Predictions of a model fitted to DFT.

compound, method, remark, Schottky barrier height for electrons [eV]
Cr(100)/1L-PdS2 junction, ML-r2SCAN+rVV10 with HSE06 band edges, this method failed a lab check, 1.39
Ti(10-11)/1L-SnSe2 junction, ML-r2SCAN+rVV10 with HSE06 band edges, this method failed a lab check, 0.39
monolayer α-In2Se3 (tetrahedral In down) on Mg(10-10), ML-r2SCAN+rVV10 with HSE06 band edges, this method failed a lab check, 0.01
monolayer MoSe2 on ZrN(100), ML-r2SCAN+rVV10 with HSE06 band edges, this method failed a lab check, 0.33
monolayer WSSe (Se side down) on Mg(0001), ML-r2SCAN+rVV10 with HSE06 band edges, this method failed a lab check, 0.66
Sn(100)/1L-PdSe2 junction, ML-r2SCAN+rVV10 with HSE06 band edges, this method failed a lab check, 0.69
Mg(10-10)/1L-arsenene junction, ML-r2SCAN+rVV10 with HSE06 band edges, this method failed a lab check, 0.50
monolayer SnO on In(101), ML-r2SCAN+rVV10 with HSE06 band edges, this method failed a lab check, 1.57
Sn(101)/1L-PdS2 junction, ML-r2SCAN+rVV10 with HSE06 band edges, this method failed a lab check, 0.49
Sn(100)/1L-α-In2Se3 (octahedral In down) junction, ML-r2SCAN+rVV10 with HSE06 band edges, this method failed a lab check, -0.46
VN(100)/1L-PdS2 junction, ML-r2SCAN+rVV10 with HSE06 band edges, this method failed a lab check, 0.43
Rh(100)/1L-phosphorene junction, ML-r2SCAN+rVV10 with HSE06 band edges, this method failed a lab check, 0.38